Ca$_{4}$InGa$_{9}$Ag$_{3}$ in R3, no. 146 by ML-r²SCAN → average interband ε₂ between 800 and 2500 nm 53.7
PdBiTe$_{4}$ in P2/m, no. 10 by ML-r²SCAN+rVV10 → average interband ε₂ between 800 and 2500 nm 48.4
NiCu$_{5}$Au$_{6}$ in Cmmm, no. 65 by ML-r²SCAN → average interband ε₂ between 800 and 2500 nm 28.4
Hf2Pd9Te in P-421m by ML-r²SCAN → average interband ε₂ between 800 and 2500 nm 26.6
Zr2RuAu in P4/mmm by ML-r²SCAN → average interband ε₂ between 800 and 2500 nm 35.8
Sc$_{3}$Ti$_{3}$Mo$_{4}$Au$_{13}$ in Ccce, no. 68 by ML-r²SCAN → average interband ε₂ between 800 and 2500 nm 40.7
Mg$_{2}$Pd$_{4}$SnSb in R$\bar{3}$m, no. 166 by ML-r²SCAN → average interband ε₂ between 800 and 2500 nm 15.8
Ni2VGa in I4/mmm by ML-r²SCAN → average interband ε₂ between 800 and 2500 nm 33.4